# Predictions of a model fitted to DFT for possibly hypothetical materials (not calculations)

## interface between a-La0.5Ti0.5O1.5P0.17 and Ge
ML-r2SCAN with hybrid band edges results
remark: a learned potential made the glass; this method failed a lab check
electron barrier: 2.18 eV

## Y2BaS4 in Cmcm, vacant S site
ML-HSE06 results
remark: further charges may be stable
transition level above valence band (0/-1): 2.71 eV

## In0.625Ga0.375Sb/Al0.625Ga0.375P0.5Sb0.5 on Cd0.1875Mg0.8125S(110)
ML-HSE06 + spin-orbit coupling results
remark: this method failed a lab check
hole barrier from the first layer into the second: 1.19 eV

## single-layer MoSSe (S side down)/Au(111)
ML-r2SCAN+rVV10 results
unrelaxed work of separation: 0.64 J/m²

## tetragonal Al2S3, Cl-for-S substitution
ML-r2SCAN with HSE06 band edges results
remark: further charges may be stable
transition level above valence band (+1/0): 2.51 eV

## Bi5Ga3Zn4O16 in R32, interstitial Au atom
an ML model of the study of a defect (r2SCAN, against HSE06's band edges) results
remark: further charges may be stable
defect's formation energy in mid-gap, under the growth that favours it: 2.76 eV

## amorphous Sb83Mg17 oxide
ML-r2SCAN results
remark: a learned potential made the glass
predicted gap with tail states: 2.46 eV

## film of tetragonal GeO2(101) on rhombohedral KHoS2(10-14)
ML-r2SCAN+rVV10 with HSE06 band edges results
remark: 4f levels left out
valence offset (film less substrate): -1.90 eV

## MgLi2Ge(01-15) in R-3m
ML-r2SCAN results
surface energy: 0.68 J/m²

## Se in P63/mmc, dilute Al solute
ML-r2SCAN results
heat of solution from its element: -1.15 eV

## Ag3Sn/AlGaN2(000-1)
ML-r2SCAN with HSE06 band edges results
remark: this method failed a lab check
electron barrier: 2.84 eV

## interface between a-Nb0.8Mg0.2O2.2 and 4H-SiC
ML-r2SCAN with hybrid band edges results
remark: a learned potential made the glass; this method failed a lab check
electron barrier: -0.14 eV